Every entry in this file is a machine-learned estimate of what the listed functional would return, not a calculated or measured result. Some random noise has been added.

The ML-estimated DFT-HSE06 prediction for the Eb (neutral pair from neutral constituents, > 0 is attractive) of the P_S–Mo_i complex in 2H-WS2 (P6_3/mmc, #194) is about 2.3 eV.
Going by ML-estimated DFT-HSE06, the binding energy (positive if they attract) (between neutral defects) for Cl on F's site next to Mn on Ca's site in CaF2 (Fm-3m) should be 0.8 eV.
Evaluating the binding energy Eb (neutral pair from neutral constituents, energy released on pairing) for Cu-site Na adjacent to a Cu monovacancy (NaCu–VCu) in Cu2O (Pn-3m) with ML-estimated DFT-HSE06 gives 0.88 eV.
What does ML-estimated DFT-HSE06 give for the binding energy E_b (neutral pair from neutral constituents, positive = bound) of the Fe–Si complex (Fe_i–Si_Al) in rhombohedral AlLaO3 (R-3c, No. 167)? 0.10 eV.
The entry for Cu at an interstitial site neighboring a vacancy on the Mg sublattice (Cuᵢ–V_Mg) in B1 magnesium oxide records the ML-estimated DFT-HSE06 binding energy (positive if they attract) (between neutral defects) as 8.4 eV.
Note that the ML-estimated DFT-HSE06 binding energy (separated minus paired, all defects neutral) for a pair of adjacent defects in single-layer MoSe$_{2}$ comprising one Ni atom adsorbed on the sheet and one Pt atom adsorbed on the sheet is 1.07 eV.
With exchange and correlation described by ML-estimated DFT-HSE06, the binding energy (positive if they attract) (between neutral defects) for vanadium on B's site next to interstitial Mn in h-BN (P63/mmc) is 1.7 eV.
When the (Ge_{Ca} + C_{F}) complex in cubic calcium fluoride is treated with ML-estimated DFT-HSE06, the E_b (neutral defects, energy released on pairing) is 5.14 eV.
What does ML-estimated DFT-HSE06 give for the binding energy E_b (neutral defects, isolated defects minus complex) of the complex formed by the B interstitial and Si replacing Ga in InGaZnO₄ (#10, alloy with ordered site occupancy)? -0.85 eV.
For a system consisting of Si on O's site next to Si on O's site in tetragonal SrTiO3 (I4/mcm), the ML-estimated DFT-HSE06 binding energy (positive if they attract) (between neutral defects) is about 0.8 eV.
If you need the binding energy of the complex (positive = bound) for neutral pair from neutral constituents for Cl on O's site next to Mg on Ga's site in β-Ga2O3 (C2/m), ML-estimated DFT-HSE06 gives 4.06 eV.
We consider a vacancy–Ni defect pair (V_Al–Ni_i) in alpha-Al2O3, for which the ML-estimated DFT-HSE06 pair binding energy for neutral defects (energy released on pairing) is 11.05 eV.
For a C-for-O substitution neighboring a Ta interstitial (C_O–Ta_i) in ceria (CeO2), the binding energy (positive if they attract) (between neutral defects) expected from ML-estimated DFT-HSE06 is 2.8 eV.
Property: binding energy E_b for neutral pair from neutral constituents (positive means attraction); system: the Zn_i-Mn_i associate in monoclinic InGaZnO4 (P2/m, ordered arrangement of the alloy atoms); ML-estimated DFT-HSE06 value: -0.3 eV.
